Estimated by a model fitted to DFT

{"compound": "Pd (100) (Fm3̄m)/TiGa₃ (001) (I4/mmm)", "method": "ML-predicted r2SCAN+rVV10", "work of separation [J/m²]": 4.22}
{"compound": "Fddd TiSi2(010) on Imm2 Cu2GeTe3(101)", "method": "ML-predicted r2SCAN+rVV10", "work of separation [J/m²]": 1.44}
{"compound": "Sr (101̄1) (P6₃/mmc)/TaNi₂ (110) (I4/mmm)", "method": "ML-predicted r2SCAN+rVV10", "work of separation [J/m²]": 2.13}
{"compound": "Pca21 ZrO2(100) on Pnma LaYO3(001)", "method": "ML-predicted r2SCAN+rVV10", "work of separation [J/m²]": 1.9}